AlMn4Zn (space group P-1), Al/Zn site exchange, charge: 0 | ML-r²SCAN | energy to exchange two nearby atoms -0.06 eV